| formula | symmetry | case | theory | remark | result |
|---|---|---|---|---|---|
| largely disordered Cd3Al on amorphous ZrO2 | - | - | ML-r²SCAN | a learned potential made the glass | work of separation with slabs frozen at the interface geometry 1.29 J m⁻² |
| Pt(111)–ML WSe$_{2}$ interface | - | - | ML-r2SCAN+rVV10 with HSE06 band edges | this method failed a lab check | electron Schottky barrier 1.17 eV |
| GaN(10$\bar{1}$0) covered by NbS | - | - | ML-r²SCAN | - | interfacial energy γ 1.04 J m⁻² |
| β-Ga$_{2}$O$_{3}$(001) covered by LaCu$_{2}$ | - | - | ML-r2SCAN with HSE06 band edges | this method failed a lab check | electron Schottky barrier -0.05 eV |
| Li2WS4 | P-42m | Ga on S's site, in the growth that favours it most | ML-r2SCAN with HSE06 band edges | further charges may be stable | formation energy with the Fermi level at midgap 3.84 eV |
| Ge/Si0.125Ge0.875 on GaAs(001) | - | - | ML-HSE06 + SOC | this method failed a lab check | valence band offset (first layer relative to the second layer) 0.10 eV |
| non-crystalline Sn$_{63}$Te$_{32}$Se$_{5}$ | - | - | ML-r2SCAN+rVV10 | a learned potential made the glass | Young's modulus of elasticity 31.3 GPa |
| hafnium iron silicide (HfFeSi$_{3}$) | Immm, No. 71 | neutral Si-site vacancy, Si-rich | ML-r²SCAN | - | defect formation enthalpy ΔH$_{f}$ 1.18 eV |
| NaVO2F2 | P21 | Rh on V's site, in the growth that favours it most | ML-r2SCAN with HSE06 band edges | further charges may be stable | formation energy with the Fermi level at midgap 2.32 eV |
| yttrium magnesium germanide (Y$_{7}$Mg$_{3}$Ge$_{8}$) | P2$_{1}$, No. 4 | - | ML-r²SCAN | - | bulk modulus K 74 GPa |
| Pnma PbCl2(101) on C2/m Zn2V2O7(110), fit 2 | - | - | ML-r2SCAN+rVV10 | this method failed a lab check | ideal work of separation 0.49 J m⁻² |
| Co2 Mn2 Pd1 Sc4 Te2 | Pc, No. 7 | - | ML-r2SCAN+D4 | - | bulk modulus K 89 GPa |
| aluminum titanate | Cmc2$_{1}$, No. 36 | - | ML-r²SCAN | - | total (electronic + ionic) dielectric constant 15.0 |
| PuZr4Ta5N4 | C2/m | - | ML-r²SCAN | - | unscreened plasma frequency ω$_{p}$ from the r²SCAN functional 2.48 eV |
| Ge$_{0.25}$Si$_{0.75}$/Ge$_{0.34375}$Si$_{0.65625}$ heterojunction (substrate: Si$_{0.9375}$Sn$_{0.0625}$(110)) | - | - | ML-HSE06 + SOC | this method failed a lab check | conduction band offset (second layer relative to the first layer) 0.05 eV |
| Ag(Tl) alloy at 550 K | - | - | ML-r²SCAN | - | segregation free energy at grain boundaries (ΔF$_{seg}$) -0.25 eV |